{"formula": "WO(P2O7)", "sg": "C2/m, monoclinic", "case": "interstitial copper atom", "xc": "ML-r²SCAN+rVV10 with HSE06 band edges", "remark": "further charges may be stable", "ε(+1/0) − E_v [eV]": 2.87}
{"formula": "Ba2Sn", "sg": "Pnma, orthorhombic", "case": "native tin interstitial", "xc": "ML-DD-RSH-CAM", "remark": "further charges may be stable", "ε(+1/0) − E_v [eV]": 0.13}
{"formula": "CdSiSnHgSb4", "sg": "C2, monoclinic", "case": "tin-on-cadmium antisite defect", "xc": "ML-r²SCAN+rVV10 with HSE06 band edges", "remark": "further charges may be stable", "ε(+1/0) − E_v [eV]": 0.26}
{"formula": "LiMg4Os2H13", "sg": "P63/mmc", "case": "H vacancy", "xc": "ML-HSE06", "remark": "further charges may be stable", "ε(+1/0) − E_v [eV]": 3.23}
{"formula": "La2ZnPdO6", "sg": "P2_1/c, monoclinic", "case": "palladium vacancy", "xc": "ML-r²SCAN with HSE06 band edges", "remark": "further charges may be stable", "ε(+1/0) − E_v [eV]": 0.90}
{"formula": "LaGaSe2", "sg": "P2_1/c, monoclinic", "case": "bromine-on-selenium substitution", "xc": "ML-HSE06", "remark": "further charges may be stable", "ε(+1/0) − E_v [eV]": 1.35}
{"formula": "Pt2TeO6", "sg": "P31m, trigonal", "case": "niobium-on-platinum substitution", "xc": "ML-r²SCAN with HSE06 band edges", "remark": "further charges may be stable", "ε(+1/0) − E_v [eV]": 1.66}
{"formula": "Zn2TeSe", "sg": "I-42d, tetragonal", "case": "aluminum-on-zinc substitution", "xc": "ML-r²SCAN+rVV10 with HSE06 band edges", "remark": "further charges may be stable", "ε(+1/0) − E_v [eV]": 2.26}
{"formula": "ScMoN3", "sg": "P21/c", "case": "C on N's site", "xc": "ML-HSE06", "remark": "further charges may be stable", "ε(+1/0) − E_v [eV]": 0.91}
{"formula": "Ba3Sb2S7", "sg": "C2/c", "case": "F on S's site", "xc": "ML-r²SCAN+rVV10 with HSE06 band edges", "remark": "further charges may be stable", "ε(+1/0) − E_v [eV]": 1.32}
{"formula": "Mg2HfO4", "sg": "C2/m", "case": "Nb on Hf's site", "xc": "ML-HSE06", "remark": "further charges may be stable", "ε(+1/0) − E_v [eV]": 3.40}
{"formula": "RbSnF5", "sg": "Cmce", "case": "F vacancy", "xc": "ML-DD-RSH-CAM", "remark": "further charges may be stable", "ε(+1/0) − E_v [eV]": 8.42}
{"formula": "InY3N4", "sg": "P3m1, trigonal", "case": "nitrogen vacancy", "xc": "ML-r²SCAN with HSE06 band edges", "remark": "further charges may be stable", "ε(+1/0) − E_v [eV]": 1.65}
{"formula": "Ag2W2O7 (silver ditungstate)", "sg": "P-1, triclinic", "case": "bromine-on-oxygen substitution", "xc": "ML-r²SCAN with HSE06 band edges", "remark": "further charges may be stable", "ε(+1/0) − E_v [eV]": 2.12}
{"formula": "AlSiSe3", "sg": "P-31m, trigonal", "case": "antimony-on-selenium substitution", "xc": "ML-r²SCAN+rVV10 with HSE06 band edges", "remark": "further charges may be stable", "ε(+1/0) − E_v [eV]": 1.09}
{"formula": "Cu3PS4", "sg": "Pmn21", "case": "Mg on Cu's site", "xc": "ML-r²SCAN with HSE06 band edges", "remark": "further charges may be stable", "ε(+1/0) − E_v [eV]": 2.00}
{"formula": "LiInMo3O8", "sg": "P3m1", "case": "N on O's site", "xc": "ML-HSE06", "remark": "further charges may be stable", "ε(+1/0) − E_v [eV]": 0.56}
{"formula": "SrScAlTiO6", "sg": "P2_1/c, monoclinic", "case": "niobium-on-titanium substitution", "xc": "ML-r²SCAN with HSE06 band edges", "remark": "further charges may be stable", "ε(+1/0) − E_v [eV]": 4.20}
{"formula": "BaSbO2Cl", "sg": "Cmcm, orthorhombic", "case": "tellurium-on-antimony substitution", "xc": "ML-HSE06", "remark": "further charges may be stable", "ε(+1/0) − E_v [eV]": 2.76}
{"formula": "Mg3GeO", "sg": "Pnma, orthorhombic", "case": "germanium vacancy", "xc": "ML-r²SCAN+rVV10 with HSE06 band edges", "remark": "further charges may be stable", "ε(+1/0) − E_v [eV]": 0.58}
{"formula": "CuInSiTe4", "sg": "I-4, tetragonal", "case": "arsenic-on-tellurium substitution", "xc": "ML-r²SCAN with HSE06 band edges", "remark": "further charges may be stable", "ε(+1/0) − E_v [eV]": 0.01}
{"formula": "S (sulfur)", "sg": "P3_121, trigonal", "case": "substitutional fluorine", "xc": "ML-r²SCAN+rVV10 with HSE06 band edges", "remark": "further charges may be stable", "ε(+1/0) − E_v [eV]": 0.36}
{"formula": "Hf2N2S", "sg": "P-3m1, trigonal", "case": "terbium-on-hafnium substitution", "xc": "ML-r²SCAN with HSE06 band edges", "remark": "further charges may be stable; 4f levels left out", "ε(+1/0) − E_v [eV]": 0.01}
{"formula": "double perovskite La2MgGeO6", "case": "zirconium-on-lanthanum substitution", "xc": "ML-HSE06", "remark": "further charges may be stable", "ε(+1/0) − E_v [eV]": 5.03}
{"formula": "Rb2O (rubidium oxide)", "sg": "P6_3mc, hexagonal", "case": "oxygen vacancy", "xc": "ML-r²SCAN with HSE06 band edges", "remark": "further charges may be stable", "ε(+1/0) − E_v [eV]": 2.22}
{"formula": "WSeS (tungsten sulfoselenide)", "sg": "P-6m2, hexagonal", "case": "interstitial lithium atom", "xc": "ML-r²SCAN+rVV10 with HSE06 band edges", "remark": "further charges may be stable", "ε(+1/0) − E_v [eV]": 1.11}
{"formula": "Sr2BaWO6", "sg": "P2_1/c, monoclinic", "case": "strontium-on-barium antisite defect", "xc": "ML-DD-RSH-CAM", "remark": "further charges may be stable", "ε(+1/0) − E_v [eV]": 1.81}
{"formula": "Cd3ZnSe4", "sg": "P-43m, cubic", "case": "zirconium-on-cadmium substitution", "xc": "ML-HSE06", "remark": "further charges may be stable", "ε(+1/0) − E_v [eV]": 1.68}
{"formula": "FeTaO4 (iron(III) tantalate)", "sg": "I4_1md, tetragonal", "case": "oxygen vacancy", "xc": "ML-r²SCAN with HSE06 band edges", "remark": "further charges may be stable", "ε(+1/0) − E_v [eV]": 2.99}
{"formula": "Cu2CdGeTe4", "sg": "I-42m", "case": "Si on Cd's site", "xc": "ML-HSE06", "remark": "further charges may be stable", "ε(+1/0) − E_v [eV]": 0.49}
{"formula": "Cu2CdGeSe2S2", "sg": "Fmm2, orthorhombic", "case": "terbium-on-cadmium substitution", "xc": "ML-r²SCAN with HSE06 band edges", "remark": "further charges may be stable; 4f levels left out", "ε(+1/0) − E_v [eV]": 1.23}
{"formula": "InP (indium phosphide)", "sg": "F-43m, cubic", "case": "arsenic-on-indium substitution", "xc": "ML-HSE06", "remark": "further charges may be stable", "ε(+1/0) − E_v [eV]": 0.99}